ML-r²SCAN+rVV10 predicts that a (10-14) slab of NaBiSe<sub>2</sub> (R-3m, no. 166) has a surface energy σ of 0.4 J/m^2.
ML-DFT (r2SCAN) predicts that a (0001) slab of Mg<sub>2</sub>Re<sub>3</sub>Si (P6<sub>3</sub>/mmc, no. 194) has a surface energy σ of 1.9 J/m^2.